Surrogate-model predictions

## Cmcm Hf3AlN(001) on P6/mmm HfB2(10-11)
ML-estimated r2SCAN+rVV10 results
ideal work of separation: 3.2 J m-2

## PtSi(011)/Ge2ON2(100)
ML-estimated r2SCAN+rVV10 results
remark: this method failed a lab check: work of separation
ideal work of separation: 2.6 J m-2